Surrogate-model predictions

formula  symmetry  case  theory  remark  midgap formation energy [eV]
Sr$_{2}$VN$_{3}$ (strontium vanadium nitride)  No. 15  $\mathrm{Vac_{Sr}}$, optimal growth conditions for forming the defect  ML-r2SCAN with HSE06 band edges  further charges may be stable  2.53